formula & space group & system & method & γ$_{surf}$ [J m-2] \\
\hline
cubic RbCaBr$_{3}$ & - & (310)-oriented surface & ML-r²SCAN & 0.23 \\
SrPbGaScO$_{6}$ & R3 & (02$\bar{2}$1)-oriented surface & ML-r²SCAN & 1.19 \\
NaLiMg2Al(PO4)3 & Iba2 & (100) surface & ML-r²SCAN & 1.04 \\
SrZn$_{15}$S$_{16}$ & Pm & (101)-oriented surface & ML-r²SCAN & 0.48 \\
Si3NiC & Cmcm & (103) surface & ML-r²SCAN & 1.31 \\
OPd2Ga & P63/mmc & (10-13) surface & ML-r²SCAN & 1.14 \\
Cd2ScSbO6 & P21/c & (10-2) surface & ML-r2SCAN+rVV10 & 1.59 \\
IrNi8 & I4/mmm & (001) surface & ML-r²SCAN & 2.57 \\
Pb$_{15}$PdS$_{16}$ & Im$\bar{3}$m & (100)-oriented surface & ML-r²SCAN & 0.24 \\
Li$_{6}$Ni$_{2}$ZnGe$_{3}$ & Imm2 & (010)-oriented surface & ML-r2SCAN+rVV10 & 0.95 \\
NiIr$_{3}$ & I4/mmm & (110)-oriented surface & ML-r²SCAN & 2.85 \\
Ti4SnBN2 & P63/mmc & (10-10) surface & ML-r²SCAN & 1.69 \\